Machine-learning estimates, not calculations

Task: estimate the ML-r²SCAN+rVV10 result for SiO₂(101) (I4̄2d)/ZnGeO₃(0001) (R3̄).
Answer: work of separation per unit area 0.87 J m⁻²

Task: estimate the ML-r²SCAN+rVV10 result for R-3m NaHoS2(10-14) on Cmc21 Ca3Ti2O7(100).
Answer: work of separation per unit area 1.3 J m⁻²

Q: What does ML-r²SCAN+rVV10 give for Pt₅Se₄(001) (P2₁/c)/MgF₂(110) (P4₂/mnm) (remark: this method failed a lab check: work of separation)?
A: The work of separation per unit area is 0.37 J m⁻².

Task: estimate the ML-r²SCAN+rVV10 result for Pd₃Sn(110) (Pm3̄m)/NbPd₃(001) (I4/mmm).
Answer: work of separation per unit area 3.98 J m⁻²

Q: What does ML-r²SCAN+rVV10 give for Fd-3m ScNi2(111) on P41212 SiO2(101) (remark: this method failed a lab check: work of separation)?
A: The work of separation per unit area is 3.52 J m⁻².

Q: What does ML-r²SCAN+rVV10 give for SrF₂(111) (Fm3̄m)/KAlF₄(001) (P4/mbm)?
A: The work of separation per unit area is 0.19 J m⁻².

Task: estimate the ML-r²SCAN+rVV10 result for Fm-3m Ag(110) on P63mc CdS(10-10) (remark: this method failed a lab check: work of separation).
Answer: work of separation per unit area 1.01 J m⁻²

Q: What does ML-r²SCAN+rVV10 give for the Bi₂O₃(1̄01)/K(110) interface (remark: this method failed a lab check: a work of adhesion's change between two substrates)?
A: The interface separation energy is 0.65 J m⁻².

Task: estimate the ML-r²SCAN+rVV10 result for RuSi(100) (P2₁3)/ScPtSb(110) (F4̄3m).
Answer: work of separation per unit area 2.58 J m⁻²

Task: estimate the ML-r²SCAN+rVV10 result for PdCu₃(100) (Pm3̄m)/MgSe(100) (Fm3̄m) (remark: this method failed a lab check: work of separation).
Answer: work of separation per unit area 1.25 J m⁻²

Task: estimate the ML-r²SCAN+rVV10 result for ThSe(100) (Fm3̄m)/ThN(100) (Fm3̄m).
Answer: work of separation per unit area 1.17 J m⁻²

Q: What does ML-r²SCAN+rVV10 give for TeO₃(011̄2) (R3̄c)/YAlO₃(100) (Pnma)?
A: The work of separation per unit area is 2.78 J m⁻².

Q: What does ML-r²SCAN+rVV10 give for PtSi(101) (Pnma)/KHoS₂(0001) (R3̄m) (remark: this method failed a lab check: work of separation)?
A: The work of separation per unit area is 0.42 J m⁻².

Task: estimate the ML-r²SCAN+rVV10 result for SrPd₂(111) (Fd3̄m)/AlTi₄N₃(0001) (P6₃/mmc).
Answer: work of separation per unit area 2.62 J m⁻²

Task: estimate the ML-r²SCAN+rVV10 result for MgPd(110) (Pm3̄m)/Sr₂Nb₂O₇(010) (Cmc2₁) (remark: this method failed a lab check: work of separation).
Answer: work of separation per unit area 0.96 J m⁻²

Task: estimate the ML-r²SCAN+rVV10 result for NdPt₂(110) (Fd3̄m)/BaSe(100) (Fm3̄m) (remark: this method failed a lab check: work of separation).
Answer: work of separation per unit area 1.11 J m⁻²